Surrogate-model predictions

1. monoclinic HfO<sub>2</sub>, beryllium–tin complex (Be<sub>i</sub>–Sn<sub>Hf</sub>): ML-HSE06 hybrid DFT pair binding energy for (Sn<sub>Hf</sub>-Be<sub>i</sub>)<sup>×</sup> from Sn<sub>Hf</sub><sup>×</sup> + Be<sub>i</sub><sup>×</sup> (> 0 is attractive) 1.25 eV